According to ML-PBEsol+U, strontium metavanadate (SrV2O6) [#162] (remark: without LO-TO splitting) has a top zone-centre optical mode of 744 cm-1.

At the ML-r2SCAN level, SrTi2CuRu2O12 [I222] (remark: without LO-TO splitting) shows a top zone-centre optical mode of 805 cm-1.

According to ML-r2SCAN, Ca4NaB3N6 [#229] (remark: without LO-TO splitting) has a top zone-centre optical mode of 1754 cm-1.

At the ML-r2SCAN level, Zn5Co6Si [#65] (remark: without LO-TO splitting) shows a top zone-centre optical mode of 333 cm-1.

According to ML-r2SCAN, Sc2Te2S2O13 [#152] (remark: without LO-TO splitting) has a top zone-centre optical mode of 1188 cm-1.

At the ML-r2SCAN level, TiCr4Al3O12 [#146] (remark: without LO-TO splitting) shows a top zone-centre optical mode of 731 cm-1.

At the ML-r2SCAN level, Bi2Al2Ba5O10F2 [#19] (remark: without LO-TO splitting) shows a top zone-centre optical mode of 821 cm-1.

At the ML-r2SCAN+rVV10 level, C16H16O5 [#4] (remark: without LO-TO splitting) shows a top zone-centre optical mode of 3205 cm-1.

At the ML-r2SCAN level, Bi2Pb(SeO3)4 [P1] (remark: without LO-TO splitting) shows a top zone-centre optical mode of 829 cm-1.

At the ML-r2SCAN level, yttrium oxide fluoride (YOF) [#14] (remark: without LO-TO splitting) shows a top zone-centre optical mode of 603 cm-1.

At the ML-r2SCAN+U+rVV10 level, RaVF6 [C2/m] (remark: without LO-TO splitting) shows a top zone-centre optical mode of 646 cm-1.

According to ML-r2SCAN, dicalcium nitride hydride (Ca2NH) [#166] (remark: without LO-TO splitting) has a top zone-centre optical mode of 759 cm-1.

At the ML-r2SCAN level, Pr8La4Te9N6 [#84] (remark: without LO-TO splitting) shows a top zone-centre optical mode of 581 cm-1.

At the ML-r2SCAN level, Y2Nb2MgO8 [#62] (remark: without LO-TO splitting) shows a top zone-centre optical mode of 763 cm-1.

According to ML-r2SCAN+rVV10, C10H20N2O2 [P-1] (remark: without LO-TO splitting) has a top zone-centre optical mode of 3305 cm-1.

According to ML-r2SCAN, Ca2GaTaO6 [P21/c] (remark: without LO-TO splitting) has a top zone-centre optical mode of 821 cm-1.

According to ML-HSEsol, Ca2AsI [#141] (remark: without LO-TO splitting) has a top zone-centre optical mode of 228 cm-1.

According to ML-r2SCAN, SrSb2B2O7 [#19] (remark: without LO-TO splitting) has a top zone-centre optical mode of 1338 cm-1.

At the ML-r2SCAN+U level, VNaS2 [#166] (remark: without LO-TO splitting) shows a top zone-centre optical mode of 346 cm-1.

According to ML-r2SCAN+U, monoclinic trisodium hexafluoroaluminate (remark: without LO-TO splitting) has a top zone-centre optical mode of 626 cm-1.

At the ML-r2SCAN+U level, VNb4SrO12 [#1] (remark: without LO-TO splitting) shows a top zone-centre optical mode of 869 cm-1.

At the ML-r2SCAN level, SrC7H2O6·3H2O [#1] (remark: without LO-TO splitting) shows a top zone-centre optical mode of 3619 cm-1.

According to ML-r2SCAN+rVV10, Ag2Ba2SbP [#187] (remark: without LO-TO splitting) has a top zone-centre optical mode of 192 cm-1.

According to ML-r2SCAN, Sc2Pr2SrO7 [#136] (remark: without LO-TO splitting) has a top zone-centre optical mode of 718 cm-1.

According to ML-r2SCAN+U, Cu2ZnMn11O17 [#21] (remark: without LO-TO splitting) has a top zone-centre optical mode of 612 cm-1.

According to ML-r2SCAN+rVV10, Sn2Sc5Se2 [#64] (remark: without LO-TO splitting) has a top zone-centre optical mode of 270 cm-1.

At the ML-HSE06 level, ZnHf2O5 [Pnma] (remark: without LO-TO splitting) shows a top zone-centre optical mode of 813 cm-1.

According to ML-r2SCAN, Na3MgCO7Sb [#11] (remark: without LO-TO splitting) has a top zone-centre optical mode of 1493 cm-1.

According to ML-r2SCAN, Y2TiO5 [Pnma] (remark: without LO-TO splitting) has a top zone-centre optical mode of 841 cm-1.

At the ML-r2SCAN level, Re2TlKO8 [#1] (remark: without LO-TO splitting) shows a top zone-centre optical mode of 1008 cm-1.

According to ML-r2SCAN, ZnMg4O5 [#160] (remark: without LO-TO splitting) has a top zone-centre optical mode of 636 cm-1.

At the ML-r2SCAN+rVV10 level, SiAuIn2Te4 [#4] (remark: without LO-TO splitting) shows a top zone-centre optical mode of 403 cm-1.